Estimates for ideal, clean interfaces

{"formula": "P4/mmm TiAlN2(110) [rock salt (100)] on F-43m InSb(100)", "xc": "ML-estimated r²SCAN+rVV10", "remark": "this method failed a lab check: work of separation", "ideal work of separation [J/m2]": 0.81}
{"formula": "TaNi2(112)/YF3(010) stack", "xc": "ML-estimated r²SCAN+rVV10", "remark": "this method failed a lab check: work of separation", "ideal work of separation [J/m2]": 0.91}
{"formula": "HoTl(100)/ZrTe(11-20) stack", "xc": "ML-estimated r²SCAN+rVV10", "ideal work of separation [J/m2]": 2.09}
{"formula": "Y4C5(100)/Ir(100) stack", "xc": "ML-estimated r²SCAN+rVV10", "ideal work of separation [J/m2]": 3.21}
{"formula": "YSi(001)/Ag(100) stack", "xc": "ML-estimated r²SCAN+rVV10", "ideal work of separation [J/m2]": 1.85}
{"formula": "Hf3Al3C5(0001)/Tc(10-11) stack", "xc": "ML-estimated r²SCAN+rVV10", "ideal work of separation [J/m2]": 4.01}
{"formula": "TiSi2(111) [Fddd]/Sc3InN(100) stack", "xc": "ML-estimated r²SCAN+rVV10", "ideal work of separation [J/m2]": 2.48}
{"formula": "MgS(100)/MgTe(11-20) stack", "xc": "ML-estimated r²SCAN+rVV10", "ideal work of separation [J/m2]": 0.29}